Predictions of a model fitted to DFT for possibly hypothetical materials (not calculations).

ML-r2SCAN+rVV10 run on amorphous Ti22Se42Te36 (remark: a learned potential made the glass) finished: Young's modulus = 25.5 GPa
ML-r2SCAN+rVV10 run on a-In0.2Se0.61S0.19 (remark: a learned potential made the glass) finished: Young's modulus = 21.2 GPa
ML-r2SCAN+rVV10 run on amorphous Ni80Hf20 oxide (remark: a learned potential made the glass) finished: Young's modulus = 116 GPa
ML-r2SCAN+rVV10 run on amorphous Al42Mg41La12Nb5 oxide (remark: a learned potential made the glass) finished: Young's modulus = 117 GPa
ML-r2SCAN+rVV10 run on amorphous Y58Ge42 oxide (remark: a learned potential made the glass) finished: Young's modulus = 99 GPa
ML-r2SCAN run on Nb0.78Na0.16Fe0.04Au0.02 metallic glass (remark: a learned potential made the glass; the modulus is about 15% above a fully relaxed glass's) finished: Young's modulus = 65 GPa
ML-r2SCAN+rVV10 run on a-Hf0.5Al0.45Ta0.05O1.8 (remark: a learned potential made the glass) finished: Young's modulus = 153 GPa
ML-r2SCAN+rVV10 run on a-Hf0.7Si0.21Zr0.09O2 (remark: a learned potential made the glass) finished: Young's modulus = 128 GPa
ML-r2SCAN+rVV10 run on a-TaBOxNy (Ta:B = 95:5, O:N = 76:24) (remark: a learned potential made the glass) finished: Young's modulus = 116 GPa
ML-r2SCAN+rVV10 run on a-Ge0.15As0.27Te0.14Se0.44 (remark: a learned potential made the glass) finished: Young's modulus = 16.8 GPa
ML-r2SCAN+rVV10 run on a-Hf0.54La0.38Si0.08O1.81 (remark: a learned potential made the glass) finished: Young's modulus = 108 GPa
ML-r2SCAN+rVV10 run on a-Sb0.21Te0.06Se0.73 (remark: a learned potential made the glass) finished: Young's modulus = 17.0 GPa
ML-r2SCAN+rVV10 run on a-Hf0.47Ta0.3Si0.23O2.15 (remark: a learned potential made the glass) finished: Young's modulus = 102 GPa
ML-r2SCAN run on amorphous Ta54Nb26Al20 (remark: a learned potential made the glass; the modulus is about 15% above a fully relaxed glass's) finished: Young's modulus = 142 GPa
ML-r2SCAN+rVV10 run on a-Ta0.71Sc0.29O2.21 (remark: a learned potential made the glass) finished: Young's modulus = 102 GPa
ML-r2SCAN+rVV10 run on a-Se0.18S0.82 (remark: a learned potential made the glass) finished: Young's modulus = 10.6 GPa
ML-r2SCAN+rVV10 run on a-SiMgBiOxNy (Si:Mg:Bi = 77:15:8, O:N = 51:49) (remark: a learned potential made the glass) finished: Young's modulus = 143 GPa
ML-r2SCAN+rVV10 run on amorphous Zn65Ta35 oxide (remark: a learned potential made the glass) finished: Young's modulus = 92 GPa
ML-r2SCAN+rVV10 run on a-In0.82B0.11Zr0.07O1.535 (remark: a learned potential made the glass) finished: Young's modulus = 105 GPa
ML-r2SCAN+rVV10 run on a-Fe0.17Si0.53O0.08H0.22 (density 1.943 g/cm³) (remark: a learned potential made the glass) finished: Young's modulus = 79 GPa
ML-r2SCAN+rVV10 run on a-ZrHfOxNy (Zr:Hf = 62:38, O:N = 70:30) (remark: a learned potential made the glass) finished: Young's modulus = 153 GPa
ML-r2SCAN+rVV10 run on a-B0.35Al0.33La0.32O1.5 (remark: a learned potential made the glass) finished: Young's modulus = 79 GPa
ML-r2SCAN+rVV10 run on a-Ti0.44Zn0.3Si0.26O1.7 (remark: a learned potential made the glass) finished: Young's modulus = 94 GPa
ML-r2SCAN+rVV10 run on a-Hf0.65Sn0.23Si0.12O2 (remark: a learned potential made the glass) finished: Young's modulus = 131 GPa
ML-r2SCAN run on W0.35Sr0.25Cu0.2P0.2 metallic glass (remark: a learned potential made the glass; the modulus is about 15% above a fully relaxed glass's) finished: Young's modulus = 64 GPa
ML-r2SCAN+rVV10 run on a-Sr0.71Zr0.29O1.29 (remark: a learned potential made the glass) finished: Young's modulus = 66 GPa
ML-r2SCAN+rVV10 run on amorphous As37S16Se47 (remark: a learned potential made the glass) finished: Young's modulus = 14.4 GPa
ML-r2SCAN+rVV10 run on a-Ti0.69Al0.31O1.845 (remark: a learned potential made the glass) finished: Young's modulus = 136 GPa
ML-r2SCAN+rVV10 run on a-Hf0.56Zr0.25Si0.19O2 (remark: a learned potential made the glass) finished: Young's modulus = 128 GPa
ML-r2SCAN+rVV10 run on a-Nb0.33As0.06Se0.61 (remark: a learned potential made the glass) finished: Young's modulus = 40.2 GPa
ML-r2SCAN+rVV10 run on amorphous In38Ga38Zn24 oxide (remark: a learned potential made the glass) finished: Young's modulus = 105 GPa
ML-r2SCAN+rVV10 run on a-Ge0.7As0.16Te0.09S0.05 (remark: a learned potential made the glass) finished: Young's modulus = 57 GPa